# Neural-network predictions for possibly hypothetical materials (not first-principles results)

ML-HSE06 hybrid DFT predicts that Cr on the Al site (Cr_Al) in CdAlSbTe (space group R3m) (remark: further charges may be stable) has a transition level above valence band (0/-1) of 0.64 eV.